Surrogate-model predictions

Formula & Theory & Remark & Work of separation [J/m²] \\
\hline
Im-3m Na(110) on F-43m TiCoSb(110) & ML-predicted r²SCAN+rVV10 & this method failed a lab check: work of separation & 1.32 \\
NiSi(001) [Pnma]/TiAl(001) [P4/mmm] & ML-predicted r²SCAN+rVV10 & - & 4.71 \\
P4/nmm BiOF(001) on C2221 Y3TaO7(010) & ML-predicted r²SCAN+rVV10 & - & 0.97 \\
InTe(111) [Fm$\bar{3}$m]/Bi$_{2}$SiO$_{5}$(100) [Cmc2$_{1}$] & ML-predicted r²SCAN+rVV10 & this method failed a lab check: work of separation & 0.86 \\
P63/mmc Co(10-10) on C2/m PaOBr3(10-1) & ML-predicted r²SCAN+rVV10 & this method failed a lab check: work of separation & 0.65 \\
CuS(0001) [P6$_{3}$/mmc]/MgBr$_{2}$(0001) [P$\bar{3}$m1] & ML-predicted r²SCAN+rVV10 & this method failed a lab check: work of separation & 0.34 \\
Nb$_{3}$Pt(110) [Pm$\bar{3}$n]/LaNbO$_{4}$(010) [C2/c] & ML-predicted r²SCAN+rVV10 & this method failed a lab check: work of separation & 1.86 \\
Ta$_{2}$C(01$\bar{1}$1) [P$\bar{3}$m1]/SiC(110) [F$\bar{4}$3m] & ML-predicted r²SCAN+rVV10 & this method failed a lab check: work of separation & 3.37 \\
CoPt(001) [P4/mmm]/NbAs$_{2}$(10$\bar{1}$) [C2/m] & ML-predicted r²SCAN+rVV10 & - & 3.03 \\
film of Fe(110) on MgF$_{2}$(110) & ML-predicted r²SCAN+rVV10 & this method failed a lab check: a work of adhesion's change between two substrates & 0.98 \\
Na(110) on NaTaO3(010) (orthorhombic perovskite structure) & ML-predicted r²SCAN+rVV10 & this method failed a lab check: a work of adhesion's change between two substrates & 0.72 \\
I-42d CuInSe2(110) on I4/mcm TlInTe2(110) & ML-predicted r²SCAN+rVV10 & - & 0.79 \\
Ti$_{2}$AlC(0001) [P6$_{3}$/mmc]/ScGe$_{2}$(021) [Cmcm] & ML-predicted r²SCAN+rVV10 & - & 3.81 \\
Rh(110) [Fm$\bar{3}$m]/La$_{2}$O$_{2}$Se(0001) [P$\bar{3}$m1] & ML-predicted r²SCAN+rVV10 & this method failed a lab check: work of separation & 1.65 \\
Cr$_{3}$C(010) [Pnma]/Sr$_{2}$TiO$_{4}$(110) [I4/mmm] & ML-predicted r²SCAN+rVV10 & this method failed a lab check: work of separation & 2.28 \\
P-6m2 MoP(10-11) on P4/nmm Ta2Se(001) & ML-predicted r²SCAN+rVV10 & - & 1.11 \\
PdTe(10$\bar{1}$0) [P6$_{3}$/mmc]/HfO$_{2}$(100) [P4$_{2}$/nmc] & ML-predicted r²SCAN+rVV10 & this method failed a lab check: work of separation & 0.44 \\
ZnO$_{2}$H$_{2}$(001) [P2$_{1}$2$_{1}$2$_{1}$]/TiCoSb(110) [F$\bar{4}$3m] & ML-predicted r²SCAN+rVV10 & - & 1.47 \\
Cu(001) on Ga2O3(11−20) (corundum structure) & ML-predicted r²SCAN+rVV10 & this method failed a lab check: a work of adhesion's change between two substrates & 1.47 \\
P63/mmc Ru2B3(10-12) on P42/mnm MgH2(100) & ML-predicted r²SCAN+rVV10 & this method failed a lab check: work of separation & 2.57 \\
Na(110) [Im$\bar{3}$m]/TlF(100) [Pbcm] & ML-predicted r²SCAN+rVV10 & this method failed a lab check: work of separation & 0.28 \\
SrNbO$_{3}$(100) [Pnma]/ZrGeTe$_{4}$(010) [Cmc2$_{1}$] & ML-predicted r²SCAN+rVV10 & this method failed a lab check: work of separation & 1.31 \\
ZrS(001) [P4/nmm]/CoPt(100) [P4/mmm] & ML-predicted r²SCAN+rVV10 & - & 2.66 \\
HfSiO$_{4}$(101) [I4$_{1}$/amd]/K$_{2}$O(110) [Fm$\bar{3}$m] & ML-predicted r²SCAN+rVV10 & - & 2.47 \\